Machine-learning estimates, not calculations

[surrogate r2SCAN+rVV10] Rb₂S₅(001) (P2₁2₁2₁) covered by MgO(100) (Fm3̄m): work of separation = 0.4 J/m²
[surrogate r2SCAN+rVV10] ZrO₂(100) (P4₂/nmc) covered by ThNi₂(0001) (P6/mmm) (remark: this method failed a lab check: work of separation): work of separation = 1.72 J/m²
[surrogate r2SCAN+rVV10] I222 Ag2BaSnSe4(010) on Cmc21 BaZnF4(110): work of separation = 0.46 J/m²
[surrogate r2SCAN+rVV10] AcOCl(001) (P4/nmm) covered by Ta(110) (Im3̄m) (remark: this method failed a lab check: work of separation): work of separation = 0.68 J/m²
[surrogate r2SCAN+rVV10] SrCN₂(011̄2) (R3̄m) covered by Ti₃Se₄(101̄0) (P6₃/m) (remark: this method failed a lab check: work of separation): work of separation = 1 J/m²
[surrogate r2SCAN+rVV10] PtF₄(010) (Fdd2) covered by YScO₃(110) (Pnma): work of separation = 2.29 J/m²
[surrogate r2SCAN+rVV10] SiO₂(001) (P4₁2₁2) covered by CdS(112̄0) (P6₃mc): work of separation = 1.5 J/m²
[surrogate r2SCAN+rVV10] P63/mmc Tc(10-10) on P63/mmc Zr3Al3C5(0001): work of separation = 3.48 J/m²
[surrogate r2SCAN+rVV10] CuInSe₂(101) (I4̄2d) covered by TiAl(110) (P4/mmm) (remark: this method failed a lab check: work of separation): work of separation = 1.87 J/m²
[surrogate r2SCAN+rVV10] HgCdTe₂(001) (P4̄m2) [zincblende (100)] covered by RuO₂(110) (P4₂/mnm) (remark: this method failed a lab check: work of separation): work of separation = 0.59 J/m²
[surrogate r2SCAN+rVV10] VC(110)–La(001) interface (remark: this method has passed no lab check, and failed one on pairs that react): work of separation = 3.63 J/m²
[surrogate r2SCAN+rVV10] GeSe(100) (Pnma) covered by TaO₂(100) (P4₂/mnm) (remark: this method failed a lab check: work of separation): work of separation = 0.42 J/m²
[surrogate r2SCAN+rVV10] Cu₃TaS₄(100) (P4̄3m) covered by In(110) (I4/mmm) (remark: this method failed a lab check: work of separation): work of separation = 0.84 J/m²
[surrogate r2SCAN+rVV10] B₂O₃(011̄1)–V(110) interface (remark: this method failed a lab check: a work of adhesion's change between two substrates): work of separation = 1.44 J/m²
[surrogate r2SCAN+rVV10] SrP(101̄0) (P6̄2m) covered by Rh₂P(100) (Fm3̄m) (remark: this method failed a lab check: work of separation): work of separation = 3.09 J/m²
[surrogate r2SCAN+rVV10] CuAu(001) (P4/mmm) covered by Ni₂In₃(011̄1) (P3̄m1): work of separation = 2.73 J/m²
[surrogate r2SCAN+rVV10] Pd₃S(001) (Cmcm) covered by IrO₂(100) (P4₂/mnm): work of separation = 2.16 J/m²
[surrogate r2SCAN+rVV10] I41/amd Sn(110) on I4/mmm TiAl3(101): work of separation = 2.26 J/m²
[surrogate r2SCAN+rVV10] BiAlO₃(112̄0) (R3c) covered by LaRh₂(110) (Fd3̄m) (remark: this method failed a lab check: work of separation): work of separation = 2.92 J/m²
[surrogate r2SCAN+rVV10] ZnV₂O₆(001) (C2/m) covered by TaAs₂(201̄) (C2/m) (remark: this method failed a lab check: work of separation): work of separation = 0.72 J/m²
[surrogate r2SCAN+rVV10] Sb₂Te₂Se(0001) (R3̄m) covered by NbN(100) (Fm3̄m) (remark: this method failed a lab check: work of separation): work of separation = 0.73 J/m²
[surrogate r2SCAN+rVV10] VB₂(101̄2) (P6/mmm) covered by Ti₃AlN(110) (Pm3̄m): work of separation = 5.11 J/m²
[surrogate r2SCAN+rVV10] LiCoO₂(101̄4) (R3̄m) covered by SrRuO₃(010) (Pnma) (remark: this method failed a lab check: work of separation): work of separation = 2.78 J/m²
[surrogate r2SCAN+rVV10] Xe(100) (Fm3̄m) covered by Ni₃Ge(111) (Pm3̄m) (remark: this method failed a lab check: work of separation): work of separation = 0.29 J/m²
[surrogate r2SCAN+rVV10] P213 RhSi(100) on Fm-3m ZrC(100): work of separation = 3.01 J/m²
[surrogate r2SCAN+rVV10] GeAsSe(001) (Pnna) covered by LuRh₂(100) (Fd3̄m) (remark: this method failed a lab check: work of separation): work of separation = 1.75 J/m²
[surrogate r2SCAN+rVV10] I4/mcm RbN3(001) on Pm-3m CsAu(110): work of separation = 0.38 J/m²
[surrogate r2SCAN+rVV10] LiBr(110) (Fm3̄m) covered by BaH₂(100) (Pnma): work of separation = 0.61 J/m²
[surrogate r2SCAN+rVV10] Pm-3m VTc(110) on I4/mmm Mn2Au(001): work of separation = 4.14 J/m²
[surrogate r2SCAN+rVV10] La₂Hf₂O₇(110) (Fd3̄m) covered by GdGaO₃(100) (Pnma): work of separation = 1.29 J/m²
[surrogate r2SCAN+rVV10] Sr₃Ti₂O₇(001) (I4/mmm) covered by VB(001) (Cmcm) (remark: this method failed a lab check: work of separation): work of separation = 1.85 J/m²
[surrogate r2SCAN+rVV10] K₃As(0001) (P6₃/mmc) covered by Au(100) (Fm3̄m) (remark: this method failed a lab check: work of separation): work of separation = 1.14 J/m²